Machine-learning estimates, not calculations

Formula	Symmetry	Case	Theory	Migration barrier [eV]
3C-CSi	-	Sc–vacancy pair moving on the C sublattice, triply positive	ML-DFT-r2SCAN	5.68
fluorite-type NiSi2	-	N–vacancy pair moving on the Si sublattice	ML-predicted DFT-r2SCAN	1.78
BeO	P63mc	Pt migration by the interstitial mechanism, wurtzite, charge +1	ML-predicted DFT-r2SCAN	1.04
α-quartz O2Si	-	P–vacancy pair moving on the O sublattice, net charge 0	estimated DFT-r2SCAN	4.22
bulk 2H-Se2W	-	diffusion of interstitial Mo, doubly positive	ML-estimated DFT-r2SCAN	1.35
polar orthorhombic HfO2	-	diffusion of interstitial Co, doubly positive	surrogate DFT-r2SCAN	2.73
rock-salt MgO	-	diffusion of interstitial Fe, singly positive	ML-estimated DFT-r2SCAN	0.27
orthorhombic F3Y	-	diffusion of interstitial Br, singly positive	ML-predicted DFT-r2SCAN	0.95
garnet Al5O12Y3	-	diffusion of interstitial Be, doubly positive	surrogate DFT-HSE06	0.87
zinc-blende GaSb	-	Mn–vacancy pair moving on the Ga sublattice, net charge 0	ML-estimated DFT-r2SCAN	1.41
ZnS	F-43m	Li migration by the interstitial mechanism, zinc-blende, charge +1	ML-estimated DFT-r2SCAN	0.55
Ru	P63/mmc	Lu migration by the vacancy mechanism, hcp, on Ru's site, paired with a vacancy of Ru	ML-DFT-r2SCAN	2.63
monoclinic O2Zr	-	diffusion of interstitial Zn, net charge 0	ML-predicted DFT-r2SCAN	2.17
La2O3	P-3m1	Br migration by the interstitial mechanism, hexagonal, charge +3	ML-estimated DFT-r2SCAN	1.63
rock-salt NZr	-	Cl–vacancy pair moving on the N sublattice	ML-predicted DFT-r2SCAN	3.64
wurtzite OZn	-	diffusion of interstitial Ti, net charge +4	surrogate DFT-r2SCAN	1.5
orthorhombic N2OSi2	-	diffusion of interstitial Ta, triply positive	surrogate DFT-r2SCAN	1.26
zinc-blende TeZn	-	O–vacancy pair moving on the Te sublattice, doubly negative	ML-estimated DFT-r2SCAN	2.22
Al	Fm-3m	Br migration by the vacancy mechanism, fcc, on Al's site, paired with a vacancy of Al	ML-estimated DFT-r2SCAN	0.95
HfSiO4	I41/amd	vanadium migration by the interstitial mechanism, zircon-type, charge +5	estimated DFT-r2SCAN	1.11
zinc-blende SeZn	-	diffusion of interstitial Sn, net charge +4	estimated DFT-r2SCAN	1.7
zircon-type O4SiZr	-	diffusion of interstitial As, net charge +5	estimated DFT-r2SCAN	1.5
GeO2	P42/mnm	Be migration by the vacancy mechanism, rutile, on Ge's site, paired with a vacancy of Ge, charge -6	ML-DFT-HSE06	2.2
diamond-cubic Si	-	diffusion of interstitial Nb, net charge 0	ML-DFT-r2SCAN	2.29